Values estimated by a neural network for known or invented materials (not calculations).

AlZn8Ga7As8S8 [R3m] by ML-r2SCAN -> high-frequency dielectric constant 7.88